# Properties predicted by machine learning for known or invented materials

formula	space group	case	method	result
La2MgRh3P4	P-4m2, No. 115	-	ML-r2SCAN	rms Fermi velocity 5.40 ×10⁵ m/s
Ca2Pt6P	C2/m, No. 12	-	ML-r2SCAN	Young's modulus 141 GPa
GeMn3S6	P63/mcm	-	ML-r2SCAN	universal anisotropy index 0.43
Zn2CrAl3S8	R-3m, No. 166	-	ML-r2SCAN	zero point energy 48.1 meV/atom
ZnCo2V	P4/mmm, No. 123	-	ML-r2SCAN	unscreened plasma energy of free electrons 3.36 eV
Ac2PH2I	P-3m1	-	ML-r²SCAN shifted to the HSE06 gap	estimated onset above band gap 0.377 eV
CuMg2YTe4	I-42m, No. 121	-	ML-r2SCAN	volume 33.1 Å³/atom
BaPbO3	Pm-3m, No. 221	vacancy on the oxygen sublattice	ML-r²SCAN, against HSE06's band edges	defect's deepest level, from the nearer band edge 0.209 eV
RhAg2Au	P63/mmc, No. 194	-	ML-r2SCAN	colour CIELAB (L*) 83.4
K5TeSe2	I4/m, No. 87	-	ML-r2SCAN	distance to the next conduction band 2.74 eV
Hf3LaC2As2	P3m1, No. 156	-	ML-r2SCAN	elastic constant (C12) 89 GPa
delafossite PtCoO2(01-12)/cubic LiCl(100) interface, lattice match 2	-	-	ML-r²SCAN+rVV10	shortest distance across 1.99 Å